Within ML-r²SCAN, Zr6CoAuSe4 in Pm is found to have a transport spin polarization of 2 %. Within ML-r²SCAN, Y3MgRh2 in P4/mmm, #123 is found to have a reflectivity for light of wavelength 650 nm of 51.7 %. Within ML-r²SCAN, Cd2La3Sb3O14 in R-3m, #166 is found to have a lattice vibrational free energy at 1000 K of -247 meV per atom. O5Co3 in P4/mmm, #123 was studied in ML-r²SCAN, where its theoretical density equals 5.46 g/cm3.